Predictions of a model fitted to DFT

compound & method & remark & result \\
\hline
Pm-3m CsCl(110)/P-4m2 InGaSb2(100) [zincblende (110)] heterointerface & ML-r²SCAN+rVV10 with HSE06 band edges & - & valence-band edge of CsCl above that of InGaSb2 -3.8 eV \\
P-31m CaSb2O6(10-12)/F-43m AlP(110) heterointerface & ML-r²SCAN+rVV10 with HSE06 band edges & - & valence-band edge of CaSb2O6 above that of AlP -3.0 eV \\
P-31m InSiTe3(0001)/P4_2/mnm MgF2(100) heterointerface & ML-r²SCAN+rVV10 with HSE06 band edges & - & valence-band edge of InSiTe3 above that of MgF2 6.0 eV \\
Fm-3m CaO(100)/P2_1/m HfS3(001) heterointerface & ML-r²SCAN+rVV10 with HSE06 band edges & - & valence-band edge of CaO above that of HfS3 0.9 eV \\
Ibam SiS2(010) on I-42d ZnSnAs2(100), fit 2 & ML-r²SCAN+rVV10 with HSE06 band edges & - & valence-band edge of SiS2 above that of ZnSnAs2 -2.1 eV \\
F-43m BAs(110)/R-3m RbLaSe2(10-11) heterointerface & ML-r²SCAN+rVV10 with HSE06 band edges & - & valence-band edge of BAs above that of RbLaSe2 0.9 eV \\
I4/mmm Li2CN2(101) on R-3 ZnGeO3(0001) & ML-r²SCAN+rVV10 with HSE06 band edges & - & valence-band edge of Li2CN2 above that of ZnGeO3 1.7 eV \\
F-43m AlSb(110)/Cmc2_1 Ca3Ti2O7(100) heterointerface & ML-r²SCAN+rVV10 with HSE06 band edges & - & valence-band edge of AlSb above that of Ca3Ti2O7 3.4 eV \\
F-43m TiPtGe(100)/P2_1/m PbTi3O7(100) heterointerface & ML-r²SCAN+rVV10 with HSE06 band edges & - & valence-band edge of TiPtGe above that of PbTi3O7 2.3 eV \\
F-43m SiC(111)B on P-3m1 Sm2O2Se(01-11) & ML-r²SCAN+rVV10 with HSE06 band edges & 4f levels left out & valence-band edge of SiC above that of Sm2O2Se 0.2 eV \\
P-3m1 Tm2O2S(01-11)/Fm-3m Rb2TeCl6(111) heterointerface & ML-r²SCAN+rVV10 with HSE06 band edges & 4f levels left out & valence-band edge of Tm2O2S above that of Rb2TeCl6 1.4 eV \\
I-43d Sc4C3(100)/P2_1/m HfSe3(001) heterointerface & ML-r²SCAN+rVV10 with HSE06 band edges & - & valence-band edge of Sc4C3 above that of HfSe3 0.7 eV \\
Fm-3m NaF(100)/Pnma Sr2Sn(001) heterointerface & ML-r²SCAN+rVV10 with HSE06 band edges & - & valence-band edge of NaF above that of Sr2Sn -7.0 eV \\
F-43m BeTe(110)/Fm-3m SrF2(111) heterointerface, fit 3 & ML-r²SCAN+rVV10 with HSE06 band edges & - & valence-band edge of BeTe above that of SrF2 5.7 eV \\
P-3m1 Ge2Sb2Te5(0001)/P-4m2 AlInP2(001) [zincblende (100)] heterointerface & ML-r²SCAN+rVV10 with HSE06 band edges & - & valence-band edge of Ge2Sb2Te5 above that of AlInP2 0.1 eV \\
P42/nmc HgI2(001) on I-42m Cu2ZnSiTe4(001) & ML-r²SCAN+rVV10 with HSE06 band edges & - & valence-band edge of HgI2 above that of Cu2ZnSiTe4 -1.6 eV \\
C2/c Nb2O5(001)/P-3m1 Ge2Sb2Te5(0001) heterointerface & ML-r²SCAN+rVV10 with HSE06 band edges & - & valence-band edge of Nb2O5 above that of Ge2Sb2Te5 -3.8 eV \\
P6_3/mmc CaIn2P2(0001)/Fm-3m Rb2PtCl6(111) heterointerface & ML-r²SCAN+rVV10 with HSE06 band edges & - & valence-band edge of CaIn2P2 above that of Rb2PtCl6 2.3 eV \\
Fm-3m Cs2PtCl6(111)/F-43m InP(100) heterointerface, fit 2 & ML-r²SCAN+rVV10 with HSE06 band edges & - & valence-band edge of Cs2PtCl6 above that of InP -2.1 eV \\
Fd-3m ZnAl2S4(111)/P6_3mc InN(10-10) heterointerface & ML-r²SCAN+rVV10 with HSE06 band edges & - & valence-band edge of ZnAl2S4 above that of InN -0.3 eV \\
Fm-3m SrS(100) on Pnma LaYO3(001) & ML-r²SCAN+rVV10 with HSE06 band edges & - & valence-band edge of SrS above that of LaYO3 0.6 eV \\
Pnma AlO2H(100)/P6_3mc CdSe(10-10) heterointerface, fit 2 & ML-r²SCAN+rVV10 with HSE06 band edges & - & valence-band edge of AlO2H above that of CdSe -2.3 eV \\
R-3m AgScO2(01-12)/P6_3/mmc MoTe2(0001) heterointerface, fit 2 & ML-r²SCAN+rVV10 with HSE06 band edges & - & valence-band edge of AgScO2 above that of MoTe2 -0.9 eV \\
R-3c InF3(01-12)/P4_12_12 SiO2(100) heterointerface & ML-r²SCAN+rVV10 with HSE06 band edges & - & valence-band edge of InF3 above that of SiO2 -1.7 eV \\